Nd2CdHg5Br10 in Fmmm
functional: ML-hybrid DFT (HSE06)
remark: 4f levels left out
estimated lowest direct bandgap: 2.38 eV

RbNa3In20S32 in Cm
functional: ML-DFT (r2SCAN)
estimated lowest direct bandgap: 1.56 eV

strontium yttrium oxide in Pmmn
functional: ML-hybrid DFT (HSE06)
estimated lowest direct bandgap: 5.23 eV

Sr3Mn2O4I2 in I4/mmm
functional: ML-hybrid DFT (HSE06)
estimated lowest direct bandgap: 3.67 eV

CaZnTeS in R3m
functional: ML-hybrid DFT (HSE06)
estimated lowest direct bandgap: 2.79 eV

Sr8Ca7Zn7InSb7P8 in Pm
functional: ML-hybrid DFT (HSE06)
estimated lowest direct bandgap: 0.79 eV

TlMn2AlTe4 in Ima2
functional: ML-hybrid DFT (HSE06)
estimated lowest direct bandgap: 2.18 eV

Sr3B2N4 in Cmmm
functional: ML-DFT (r2SCAN)
estimated lowest direct bandgap: 2.46 eV

AgCaMgAlS4 in Pc
functional: ML-DFT-PBEsol
estimated lowest direct bandgap: 2.51 eV

YHI2 in R3m
functional: ML-r2SCAN+rVV10
estimated lowest direct bandgap: 3.46 eV

CaMgGa2Sb2Se2 in Pca21
functional: ML-hybrid DFT (HSE06)
estimated lowest direct bandgap: 1.38 eV

BaSrSn2C2O6F4 in I-4
functional: ML-hybrid DFT (HSE06)
estimated lowest direct bandgap: 4.91 eV

B16H28N2S5 in P1
functional: ML-hybrid DFT (HSE06)
estimated lowest direct bandgap: 4.63 eV

LiIn6Sb6I in Pmn21
functional: ML-hybrid DFT (HSE06)
estimated lowest direct bandgap: 0.75 eV

CuHfO4 in Imma
functional: ML-hybrid DFT (HSE06)
estimated lowest direct bandgap: 1.83 eV

MoTeO6 in P21/c
functional: ML-hybrid DFT (HSE06)
estimated lowest direct bandgap: 3.06 eV

Na2CaPbBr6 in R3
functional: ML-hybrid DFT (HSE06)
estimated lowest direct bandgap: 4.84 eV

K5SbO4F2 in Amm2
functional: ML-r2SCAN+U
estimated lowest direct bandgap: 3.74 eV

Ce3NiInS7 in P63
functional: ML-DFT (r2SCAN)
estimated lowest direct bandgap: 0.54 eV

Zr3GeO8 in P-1
functional: ML-DFT (r2SCAN)
estimated lowest direct bandgap: 4.39 eV

InGaAl2Te6 in P21
functional: ML-hybrid DFT (HSE06)
estimated lowest direct bandgap: 1.81 eV

AlCuTc2O8 in I41md
functional: ML-DFT (r2SCAN)
estimated lowest direct bandgap: 0.36 eV

La2ZrO5 in Pnma
functional: ML-DFT (r2SCAN)
estimated lowest direct bandgap: 4.22 eV

RhRuF6 in R-3
functional: ML-DFT (r2SCAN)
estimated lowest direct bandgap: 0.62 eV